Compound & Symmetry & Case & Functional & Remark & Result \\
\hline
cubic F3Cu & Pm-3n & (321) facet & ML-DFT (LDA) & - & γ_surf 0.62 J/m² \\
P41212 SiO2(100)/I41/amd BaCu2O2(100) & - & - & ML-r2SCAN+rVV10 & this method failed a lab check & ideal work of separation (W_sep) 2.29 J/m² \\
trigonal K2GeF6 & P-3m1 & oxygen substituting for fluorine & ML-DFT-HSE06 & further charges may be stable & donor level (0/+1) above Ev 1.83 eV \\
triclinic Zn3AuGaS5 & P1 & - & ML-r2SCAN+rVV10 & without LO-TO splitting & top zone-centre optical mode 379 cm^-1 \\
orthorhombic ScTi2Ru & Immm & (001) facet & ML-DFT-PBEsol & - & E_vac − EF 2.98 eV \\
Fe(110)/YOF(0001) interface & - & - & ML-r2SCAN+rVV10 & this method failed a lab check & separation work 0.56 J/m² \\
Zr4Pd3Re5 & Pm & (10-1) surface & ML-DFT-r2SCAN & - & γ_surf 2.50 J/m² \\
monoclinic ZrTa3N6 & P21/m & (30-1) facet & ML-DFT-r2SCAN & - & O adsorption energy (r2SCAN) -0.80 eV \\